Estimated by a model fitted to DFT

4H-silicon carbide, Cr_{i}–Ga_{Si} complex by ML-predicted HSE06 hybrid DFT -> pairing energy for (Ga_{Si}-Cr_{i})⁻ from Ga_{Si}⁻ + Cr_{i}⁰ (> 0 is attractive) 0.21 eV
cubic yttrium oxide [Ia-3], Nb_{Y}–Cl_{O} complex by estimated HSE06 hybrid DFT -> pairing energy for Fermi energy at the conduction band edge (> 0 is attractive) 0.91 eV
HfO2 [Pca21], vacancy of Hf next to a vacancy of Hf by ML-estimated HSE06 hybrid DFT -> pairing energy for (V_{Hf}-V_{Hf})⁻ from V_{Hf}⁻ + V_{Hf}⁰ (> 0 is attractive) 1.49 eV
beta-Si3N4 [P63/m], Sc on Si's site next to Si on N's site by surrogate HSE06 hybrid DFT -> pairing energy for (Sc_{Si}-Si_{N})³⁺ from Sc_{Si}⁺ + Si_{N}²⁺ (> 0 is attractive) 4.97 eV
c-boron nitride, Sn_{B}–C_{N} complex by ML-estimated HSE06 hybrid DFT -> pairing energy for neutral pair from neutral constituents (> 0 is attractive) 5.65 eV
α-Al2O3 [R-3c], vacancy of Al next to interstitial Cu by estimated HSE06 hybrid DFT -> pairing energy for (V_{Al}-Cu_{i})⁻ from V_{Al}³⁻ + Cu_{i}²⁺ (> 0 is attractive) 4.11 eV
zinc oxide (ZnO), Zr_{Zn}–N_{O} complex by ML-estimated HSE06 hybrid DFT -> pairing energy for Fermi energy at mid-gap (> 0 is attractive) 1.34 eV
hexagonal lanthanum oxide, Sn_{La}–C_{La} complex by ML-HSE06 hybrid DFT -> pairing energy for (C_{La}-Sn_{La})⁶⁻ from C_{La}⁵⁻ + Sn_{La}⁻ (> 0 is attractive) 0.48 eV
zincblende Si0.5Ge0.5, N_{i}–Ge_{i} complex, modeled as an ordered alloy by ML-estimated HSE06 hybrid DFT -> pairing energy for (Ge_{i}-N_{i})⁻ from Ge_{i}⁰ + N_{i}⁻ (> 0 is attractive) 1.12 eV
cuprite (cuprous oxide), Cr_{i}–N_{O} complex by ML-HSE06 hybrid DFT -> pairing energy for Fermi energy at the conduction band edge (> 0 is attractive) 0.51 eV
alpha-quartz silica [P3_221], Li_{i}–Sc_{Si} complex by ML-estimated HSE06 hybrid DFT -> pairing energy for neutral pair from neutral constituents (> 0 is attractive) 7.43 eV
gallium arsenide (GaAs), Na_{i}–Si_{Ga} complex by ML-predicted HSE06 hybrid DFT -> pairing energy for (Si_{Ga}-Na_{i})⁰ from Si_{Ga}⁺ + Na_{i}⁺ + 2 e⁻ (> 0 is attractive) -0.09 eV
IGZO (InGaZnO4) [P2/m], Lu_{In}–Ag_{In} complex, modeled as an ordered alloy by estimated HSE06 hybrid DFT -> pairing energy for (Ag_{In}-Lu_{In})⁰ from Ag_{In}⁰ + Lu_{In}⁰ (> 0 is attractive) 0.13 eV
rutile SnO2 [P42/mnm], Be on Sn's site next to In on Sn's site by ML-predicted HSE06 hybrid DFT -> pairing energy for neutral pair from neutral constituents (> 0 is attractive) 1.07 eV
aluminum nitride (AlN), Be_{i}–Sb_{Al} complex by estimated HSE06 hybrid DFT -> pairing energy for Fermi energy at mid-gap (> 0 is attractive) -0.73 eV
rutile titanium dioxide [P4_2/mnm], Se_{O}–Se_{O} complex by ML-HSE06 hybrid DFT -> pairing energy for Fermi energy at mid-gap (> 0 is attractive) 0.1 eV
monoclinic ZrO2 [P21/c], Ga on O's site next to Ga on Zr's site by ML-HSE06 hybrid DFT -> pairing energy for (Ga_{O}-Ga_{Zr})²⁻ from Ga_{O}⁻ + Ga_{Zr}⁻ (> 0 is attractive) 1.06 eV
cubic indium oxide, Co_{i}–V_{In} complex by ML-estimated HSE06 hybrid DFT -> pairing energy for Fermi energy at the conduction band edge (> 0 is attractive) 3.46 eV
HfSiO4 [I41/amd], C on O's site next to P on Si's site by ML-predicted HSE06 hybrid DFT -> pairing energy for (C_{O}-P_{Si})⁻ from C_{O}²⁻ + P_{Si}⁺ (> 0 is attractive) 2.07 eV
germanium (Ge), F_{i}–Sn_{Ge} complex by surrogate HSE06 hybrid DFT -> pairing energy for Fermi energy at mid-gap (> 0 is attractive) -0.01 eV
silicon (Si), W_{Si}–Ga_{Si} complex by ML-HSE06 hybrid DFT -> pairing energy for neutral pair from neutral constituents (> 0 is attractive) 1.77 eV
zinc telluride (ZnTe), Cr_{i}–Br_{Te} complex by ML-HSE06 hybrid DFT -> pairing energy for neutral pair from neutral constituents (> 0 is attractive) 0.39 eV
zinc-blende GaSb [F-43m], Te on Sb's site next to interstitial H by ML-predicted HSE06 hybrid DFT -> pairing energy for (Te_{Sb}-H_{i})²⁺ from Te_{Sb}⁺ + H_{i}⁺ (> 0 is attractive) -0.19 eV
diamond (carbon), Mn_{i}–S_{C} complex by ML-predicted HSE06 hybrid DFT -> pairing energy for (S_{C}-Mn_{i})⁻ from S_{C}⁰ + Mn_{i}⁻ (> 0 is attractive) 3.34 eV